formula; method; electron barrier [eV]
Nb(110) on YPO4(100) (zircon structure); ML-r²SCAN+rVV10 with HSE06 band edges; 3.07
β-gallia-structured Ga2O3(010)–Ru(0001) interface; ML-r²SCAN+rVV10 with HSE06 band edges; 1.14